Estimates, from a fitted model

Columns: ML-estimated elastic stiffness c_33 [GPa]; ML-estimated total thermal conductivity [W/(m K)]; ML-estimated melting temperature [K]; ML-estimated bulk modulus [GPa]
Ba₀.₉₈P₀.₀₂O₂H₂ is 45.7 2.54 955 34
N₂Y is 382 13.8 1886 160
Tb₀.₉₇Nd₀.₀₃ is 71 7.3 1534 39
Nd₀.₀₁Pr₀.₉₉ (P6₃/mmc, no. 194) is 56 10.0 1188 29
Al₀.₄Sc₀.₆N is 368 9.0 2356 200
ZrP3 is 171 10.6 1576 110
LuNi2B2Te is 197 15.1 1685 130
FeCoO₃ is 305 11.1 1670 220
Ce₀.₃Nd₀.₇ is 55 8.6 1101 29
PrIn₅Ni is 124 41.5 1166 70
Rb₂NiBr₄ is 25.8 0.77 797 13
Sm₂Ga₉NiPb₂ is 125 18.9 916 72
Zr₀.₀₃₆₈Hf₀.₈₈₃₂Se is 219 2.48 2205 120
LiEuF₄ (I4₁/a, no. 88) is 123 3.53 1176 70
KCsSeO₄ is 44.3 1.05 940 24
YbRe₂Ge₂ is 235 5.8 1857 150